These calculated values have been blurred a little, so none is exact

Crystal	Symmetry	Case	Method	Remark	Result
alpha-quartz SiO2	-	N substitutional on O adjacent to an interstitial Cu atom	approximate HSE06	-	association energy (positive if bound) for (N_O-Cu_i)⁺¹ from N_O⁰ + Cu_i⁺¹ 1.66 eV
HfSiO4	I41/amd, tetragonal	B substitutional on Si adjacent to a Ti substitutional on Hf	approximate HSE06	-	association energy (positive if bound) for (B_Si-Ti_Hf)⁻¹ from B_Si⁻¹ + Ti_Hf⁰ 0.16 eV
monoclinic ZrO2	P21/c	Nb on Zr's site next to Sr on Zr's site	approximate HSE06	-	E(−2/−3) - E_VBM 5.18 eV
fluorite CaF2	-	La substitutional on Ca adjacent to a Na substitutional on Ca	approximate HSE06	-	E(0/−1) - E_VBM 8.97 eV
beta-Si3N4	P63/m, hexagonal	Al substitutional on Si adjacent to a Mg substitutional on Si	approximate HSE06	the host may rearrange around Al_Si–Mg_Si(+1)	association energy (positive if bound) for (Al_Si-Mg_Si)⁺¹ from Al_Si⁰ + Mg_Si⁰ + h⁺ 0.73 eV
ZrHfO4	Pc, monoclinic	Al substitutional on Zr adjacent to a Ta substitutional on Hf, an ordered alloy	approximate HSE06	-	association energy (positive if bound) for EF = Ev + Eg/2 0.01 eV
cubic Y2O3	Ia-3, cubic	Hf substitutional on Y adjacent to an interstitial H atom	approximate HSE06	-	association energy (positive if bound) for (Hf_Y-H_i)⁻¹ from Hf_Y⁰ + H_i⁻¹ 0.18 eV
TiSrO3	I4/mcm, tetragonal	diffusion of interstitial Sn, tetragonal, q = +4	approximate HSE06	-	three-dimensional migration energy 2.06 eV
TiC	Fm-3m	Zr migration by the vacancy mechanism, rock-salt, on Ti's site, paired with a vacancy of Ti	approximate r²SCAN	The C atoms round a vacancy of Ti can bond to each other in many ways, of which a search meets only some	three-dimensional migration energy 5.35 eV
wurtzite GaN	-	B substitutional on Ga adjacent to a vacant N site	approximate HSE06	-	association energy (positive if bound) for (B_Ga-Va_N)⁺³ from B_Ga⁰ + Va_N⁺³ 1.95 eV
ZnS	F-43m	Se migration by the vacancy mechanism, zinc-blende, on S's site, paired with a vacancy of S, charge 0	approximate r²SCAN	The r2SCAN search in 64 sites also met a path whose top is at only about 2.9 eV; The lowest form's or the saddle's largest moves, in the smaller cell and then in HSE06, add up to over 0.8 Å, so HSE06's value is less sure	three-dimensional migration energy 3.33 eV
rutile GeO2	P42/mnm	F on O's site next to Ga on Ge's site	approximate HSE06	-	association energy (positive if bound) for (F_O-Ga_Ge)⁰ from F_O⁺¹ + Ga_Ge⁻¹ 0.9 eV
InP	F-43m, cubic	diffusion of interstitial Ru, zinc-blende, q = 0, unpaired electrons: 2	approximate r²SCAN	-	three-dimensional migration energy 0.41 eV
TiSi2	Fddd, orthorhombic	Ni–vacancy pair moving on the Ti sublattice, C54	approximate r²SCAN	-	Em along [1 1 0] 3.63 eV
cubic diamond (C)	-	substitutional Al dopant adjacent to a substitutional S dopant	approximate HSE06	-	E_CBM - E(0/−1) 1.51 eV
HfO2	Pca21	Sc on Hf's site next to Ta on Hf's site	approximate HSE06	some electrons of Sc_Hf–Ta_Hf(-4) may be the host's own	E(−2/−4) - E_VBM 5.31 eV
alpha-Al2O3	R-3c, rhombohedral	Ge substitutional on Al adjacent to a Ti substitutional on Al	approximate HSE06	-	association energy (positive if bound) for (Ge_Al-Ti_Al)⁻¹ from Ge_Al⁻¹ + Ti_Al⁰ 0.06 eV
rocksalt MgO	-	Ga substitutional on Mg adjacent to a N substitutional on O	approximate HSE06	-	E(0/−2) - E_VBM 6.11 eV
diamond cubic Si	-	interstitial C atom	approximate HSE06	-	E(0/−1) - E_VBM 0.45 eV
2H-WSe2	-	Mo substitutional on W adjacent to a N substitutional on Se	approximate HSE06	-	association energy (positive if bound) for n-type limit, EF = Ec -0.18 eV
CdTe	F-43m, cubic	diffusion of interstitial Cl, zinc-blende, q = -1	approximate r²SCAN	-	three-dimensional migration energy 0.88 eV
B4 ZnO	-	S substitutional on O adjacent to an interstitial Li atom	approximate HSE06	-	association energy (positive if bound) for EF = Ev + Eg/2 0.43 eV
Si2N2O	Cmc21, orthorhombic	diffusion of interstitial C, orthorhombic, q = -2	approximate r²SCAN	-	Em along [0 0 1] 2.66 eV
diamond-cubic Ge	-	substitutional Ga dopant adjacent to an interstitial O atom	approximate HSE06	-	association energy (positive if bound) for n-type limit, EF = Ec 0.37 eV